ML-r2SCAN predicts that TiSiSb in P4/nmm has a mean linear thermal expansion at 300 K of 10.7 ppm/K.

ML-r2SCAN+rVV10 with HSE06 band edges predicts that Ta(110) on La2SiO5(−101) (X1 oxyorthosilicate structure) has an electron barrier of 2.02 eV.

ML-r2SCAN predicts that SrMnTeO6 in P312 has a bulk modulus of 112 GPa.

ML-r2SCAN gives Zr2ZnAl3 in P63/mmc a shear modulus of 94 GPa.

ML-r2SCAN+U and HSE06 gives MnW(PO4)2 in P21/m an electronic permittivity of 3.16.

ML-r2SCAN+U+rVV10 and HSE06 predicts that Ni(OH)2 in P-3m1 has an electronic permittivity of 3.06.

ML-r2SCAN+rVV10 predicts that orthorhombic barium chloride (001) on a tetragonal SrAu2O4(100) substrate (remark: this method failed a lab check) has a work of separation of 1.03 J/m².

an ML model of a dielectric-dependent hybrid+SOC predicts that yttrium scandate/yttrium indium oxide, (001) orientation, at the in-plane lattice constant of CaHfO3 (remark: this method failed a lab check) has an electron barrier from the first layer into the second of -1.68 eV.